Machine-learning estimates, not calculations

Q: What does ML-predicted DFT-HSE06 give for the lithium–molybdenum complex (Li_Hf–Mo_Hf) in polar orthorhombic HfO2 [Pca2_1] (remark: shallow levels aren't counted)?
A: The transition level ε(+2/+1) measured from the VBM is 0.86 eV.

Q: What does ML-estimated DFT-HSE06 give for the fluorine–cobalt complex (F_O–Co_i) in hafnium zirconium oxide (HfZrO4) [Pc] (alloy in an ordered configuration) (remark: shallow levels aren't counted)?
A: The transition level ε(+2/+1) measured down from the CBM is 1.56 eV.